Surrogate-model predictions

According to ML-predicted r2SCAN+rVV10, a TaIr3(111) (Pm-3m)/RbF(100) (Fm-3m) stack (remark: this method failed a lab check: work of separation) has a separation work of 0.55 J/m².